A fitted model's guesses for known or invented materials (not simulated directly).

[ML-DFT-r2SCAN] face-centered cubic Pt, S in dilute solid solution: enthalpy of solution from the pure element = 1.76 eV
[ML-DFT-r2SCAN] rhombohedral BaMg₂(PO₄)₂ (R-3), at 300 K: lattice thermal conductivity without isotope scattering = 4.6 W/(m·K)
[ML-DFT-r2SCAN] tetragonal Bi (I4/mmm), Pt in dilute solid solution: enthalpy of solution from the pure element = 0.36 eV
[ML-r²SCAN+rVV10] cubic tin protactinium oxide (Sn₂Pa₂O₇) (Fd-3m): formation enthalpy = -2.87 eV/atom
[ML-DFT-HSE06] K3GaS3 (P213): clamped-ion dielectric permittivity ε(∞) = 3.35
[ML-DFT-r2SCAN] tetragonal SrHf₂SiNi₂Ge₃ (I4/mmm): bulk modulus B = 111 GPa
[ML-DFT-HSE06] monoclinic Ca₆Sb₂AsP (P2₁/c), Mo(Sb) (remark: further charges may be stable): (+1/0) donor level above the valence band = 0.60 eV
[ML-r²SCAN+rVV10] Ti₅Si₃(0001) [P6₃/mcm] on Ba₃P₂O₈(0001) [R-3m] (remark: this method failed a lab check): work of separation = 1.06 J/m²
[ML-DFT-r2SCAN] Ag6CaF8 (R-3): clamped-ion dielectric permittivity ε(∞) = 3.44
[ML-DFT-r2SCAN] tetragonal francium potassium chromium oxide (FrK₂CrO₄) (I-42m), (101) slab: meta-GGA (r2SCAN) adsorption energy for *O = 0.56 eV
[ML-DFT-r2SCAN] LuBe/a-ZrO₂ (remark: a learned potential made the glass; this method failed a lab check): effective gate work function φm,eff = 3.60 eV
[ML-DFT-r2SCAN] Sr3Cu4Pu7 (C2/m): estimated energy band gap = 0.00 eV